crystal; space group; case; method; result
Sr4AgGa3; No. 123; -; ML-r²SCAN; elastic stiffness constant C11 56 GPa
Mg3Ga2HgTeSe5O; C2/m; at 300 K; ML-r2SCAN+rVV10; κ_L at 100 nm grain size 1.24 W/m·K
PTaO4; No. 113; -; ML-r2SCAN+U; mean atomic volume 13.0 Å³ per atom
Na4U3ThS8; No. 166; -; ML-r²SCAN; mass per unit volume 5.59 g/cm^3
Si0.125Ge0.875/In0.3125Ga0.6875As on Si0.75Ge0.25(110); -; -; ML-HSE06 with spin–orbit coupling; estimated bandgap of Si0.125Ge0.875 0.548 eV
Ti3O2(BO3); No. 69; -; ML-r2SCAN+U and HSE06; highest polar LO phonon frequency 1203 1/cm
Bi4In3; No. 166; -; ML-r2SCAN+rVV10; constant-volume specific heat (Cv, 298 K) 0.147 J g⁻¹ K⁻¹
SbScS3; R3m; -; ML-r2SCAN+rVV10 and r2SCAN; magnitude of the piezoelectric charge constant under hydrostatic pressure 20.19 pC/N
Al2NbIr3; No. 123; -; ML-r²SCAN; Poisson ratio 0.275
Fm-3m Al(100) on R-3m NaTmS2(10-14); -; -; ML-r2SCAN+rVV10; interface dipole barrier 0.96 eV
Sr3Hf18Ga9Bi7Rh4; No. 65; -; ML-r²SCAN; ħω of the lowest plasmon 15.2 eV
CaZnIr4In2; No. 166; -; ML-r²SCAN; reflectivity (450 nm) 49.3 %